Q: What does ML-r²SCAN give for a neutral N vacancy in BiAl3N4 [Cm] (N-rich)?
A: The formation energy is 1.6 eV.

Task: estimate the ML-r2SCAN+rVV10 result for a film of BaSiN2(010) on ZnSe(110) (remark: this method failed a lab check).
Answer: work of separation 0.4 J/m²

Q: What does ML-r²SCAN give for a single titanium impurity atom in Pt?
A: The heat of solution from its element is -4.1 eV.

Task: estimate the ML-r2SCAN+rVV10 with HSE06 band edges result for P42/mnm MgSb2O6(100) on I-42d CuGaTe2(110).
Answer: valence offset (film less substrate) -3.2 eV

Q: What does ML-r2SCAN+rVV10 with HSE06 band edges give for AlInAs2(001) [zincblende (100)] covered by ZnCN2(100)?
A: The valence offset (film less substrate) is -2.0 eV.

Q: What does ML-r²SCAN give for paired Co-on-Si and Si-on-Co antisites in orthorhombic Fe14CoSi [Cmmm, orthorhombic] (charge: 0)?
A: The energy to exchange two nearby atoms is -0.2 eV.

Task: estimate the ML-r2SCAN+rVV10 result for W(110) on PtCoO2(01−12) (delafossite structure) (remark: this method failed a lab check).
Answer: work of separation 3.7 J/m²

Task: estimate the ML-r2SCAN+U result for monoclinic K8Co3Sb8 [C2/m, monoclinic].
Answer: electron effective mass 2.1 m_e

Task: estimate the ML-HSE06 + spin-orbit coupling result for AlP/Al0.5625Ga0.4375P on GaAs(001) (remark: this method failed a lab check).
Answer: electron barrier from the first layer into the second 0.2 eV

Q: What does ML-HSE06 give for amorphous Sr-Si-Sc-Ti-O (cation ratio Sr:Si:Sc:Ti = 52:19:17:12) (remark: a learned potential made the glass)?
A: The estimated gap with tail states is 4.8 eV.

Q: What does ML-r2SCAN+rVV10 with HSE06 band edges give for an YGe(111)/MgB7(010) stack, lattice match 4 (remark: this method failed a lab check)?
A: The electron barrier is 1.0 eV.

Q: What does ML-r2SCAN+rVV10 give for monoclinic Cs3Y2PaSe6 [C2/m, monoclinic]?
A: The plasma frequency is 1.2 eV.

Q: What does ML-r2SCAN+rVV10 with HSE06 band edges give for a Cd substitutional on Ba (Cd_Ba) in tetragonal BaGaAlTe4 [P4/nbm, tetragonal] (at the allowed chemical potentials that minimize its formation energy) (remark: further charges may be stable)?
A: The formation energy with Fermi level in mid gap is 0.9 eV.

Q: What does ML-r2SCAN with HSE06 band edges give for Hf vacancy in HfZrO4 [I41/a] (remark: further charges may be stable)?
A: The transition level above valence band (+1/0) is 1.6 eV.

Task: estimate the ML-HSE06 result for monoclinic Na3Tm4YAg2O10 [C2/m, monoclinic] (remark: 4f levels left out).
Answer: estimated band gap 4.2 eV

Task: estimate the ML-r2SCAN+rVV10 result for a single calcium impurity atom in rhombohedral Sb [R-3m, rhombohedral].
Answer: heat of solution from its element -1.1 eV